Properties predicted by machine learning for possibly hypothetical materials (not first-principles results).

Formula & Functional & Areal energy density of the interface [J/m^2] \\
\hline
film of ScB$_2$ on β-Ga$_2$O$_3$ (001) & ML-DFT-r2SCAN & -1.6 \\
film of Sc$_3$RuC$_4$ on InGaAs$_2$ (001) & ML-DFT-r2SCAN & -0.4 \\
Mg2Y on AlP(001) & ML-DFT-r2SCAN & -0.4 \\
Ag3In on ZnO(10-10) & ML-DFT-r2SCAN & 0.8 \\
NbRh3 on InGaAs2(110) & ML-DFT-r2SCAN & 0.7 \\
IrSn on InGaAs2(001) & ML-DFT-r2SCAN & 0.8 \\
film of ScRu on BP (001) & ML-DFT-r2SCAN & 0.1 \\
film of VRh on ZnS (001) & ML-DFT-r2SCAN & 0.7 \\
TiNi2Ga on CdTe(001) & ML-DFT-r2SCAN & 0.7 \\
ZrPd3 on GaN(0001) & ML-DFT-r2SCAN & 1.5 \\
film of Mg$_2$La on BP (001) & ML-DFT-r2SCAN & -0.2 \\
NbZn3 on AlGaN2(10-10) & ML-DFT-r2SCAN & 1.7 \\